Estimated by a model fitted to DFT

## CoGe2 (110)/CdSiAs2 (110)
estimated r²SCAN+rVV10 results
remark: this method failed a lab check: work of separation
work of separation: 1.58 J/m²

## TaTe2 (20-1)/BaNiO3 (10-10)
estimated r²SCAN+rVV10 results
remark: this method failed a lab check: work of separation
work of separation: 0.36 J/m²